These calculated values have been blurred a little, so none is exact.

Density functional theory with approximate r2SCAN+rVV10 with HSE06 band edges puts the E_v(PbS) - E_v(Bi2Te2S) for Fm-3m PbS(111) on R-3m Bi2Te2S(0001) at 0.6 eV.
For Ti on Hf's site next to a vacancy of Hf in HfSiO4 (I41/amd) (remark: the host may rearrange around Ti_Hf–v_Hf(+1)), the E_c − ε(+/0) at the approximate HSE06 level of theory is 6.33 eV.
System: an InP/Cd0.3125Mg0.6875S0.125Se0.875 heterostructure, (110) orientation, at the in-plane lattice constant of InP; functional: approximate HSE06 + SOC; E_v(InP) - E_v(Cd0.3125Mg0.6875S0.125Se0.875): 0.94 eV.
Applied to B substituting for Si in atomic plane 2 of the interface between amorphous Ti0.33(Si,Ge)0.67 and Si0.5Ge0.5 (site 1, coordinated by 2 Ge and 2 Si, sample 2), approximate HSE06 + SOC gives the segregation energy E_seg from the bulk as about -0.2 eV.
The segregation energy E_seg from the bulk obtained with approximate r2SCAN (Ansatz, on VASP's structure) for Ga for Si in plane 3 (site 2, with 4 Si as neighbours) at a contact of amorphous Ti0.50Si0.50 on Si, sample 1 is -0.32 eV.
Our approximate r²SCAN estimate of the ΔE relative to the closest pair (lowest found, q = +1, d = 3.85 Å) for As on Si's site next to a vacancy of Si in diamond cubic Si (Fd-3m) is 1.00 eV.
Within approximate r2SCAN+rVV10 with HSE06 band edges, the E_c(Nd2O2S) - E_c(InGaSb2) for the trigonal Nd2O2S(01-11)/tetragonal InGaSb2(100) [zincblende (110)] interface (remark: 4f levels left out) comes to 1.44 eV.
Checked the approximate r2SCAN with HSE06 band edges p-type Schottky barrier height for a Ru2B3/3C-SiC(110) Schottky junction (remark: this method failed its lab check) and got 1.84 eV.
Approximate HSE06 | the tin–cobalt complex (Sn_Si–Co_i) in diamond cubic silicon | binding energy E_b (positive means attraction) for neutral defects | -0.17 eV
In approximate HSE06 + SOC, the E_c(Si0.875Sn0.125) - E_c(Si0.46875Ge0.53125) associated with Si0.46875Ge0.53125/Si0.875Sn0.125 on Si0.21875Ge0.78125(001) is -0.3 eV.
Note that the approximate r²SCAN diffusion barrier in the (0 0 1) plane (upper limit) for nitrogen diffusing interstitially in InGaZnO4 (IGZO) (No. 10, ordered crystalline, q = -1) is 1.0 eV.
